# A fitted model's guesses for real and hypothetical materials

| formula | symmetry | case | functional | remark | result |
|---|---|---|---|---|---|
| LaAuTeS | P21/c | (11-1) surface, from the bulk band edges | ML-r2SCAN meta-GGA | - | ionization energy 4.86 eV |
| amorphous HfO2 covered by crystalline MoVN2 | - | - | ML-r2SCAN meta-GGA | a learned potential made the glass; this method failed a lab check | EWF 3.99 eV |